Rough figures, taken from calculations and perturbed at random

monoclinic ZrO2 (P21/c), Sc substituting for Zr beside substitutional Al on the Zr sublattice by approximate HSE06 (remark: the host may rearrange around Al_Zr–Sc_Zr(0); the host may rearrange around Al_Zr(+1); the host may rearrange around Sc_Zr(+1)) → binding energy at E_F = the host's own trapped hole's level 0.76 eV
diamond cubic Si (Fd-3m), Sb_Si-O_i pair by approximate HSE06 → neutral-state association energy -0.15 eV
monoclinic HfO2, In at a site normally held by Hf and a vacant O site side by side by approximate HSE06 → binding energy of the complex formed via In_Hf(0) + v_O(+2) → In_Hf–v_O(+2) 0.54 eV
4H-SiC, Mg_Si-Sc_Si pair by approximate HSE06 → charge-conserving binding energy for Mg_Si(+1) + Sc_Si(0) → Mg_Si–Sc_Si(+1) 0.28 eV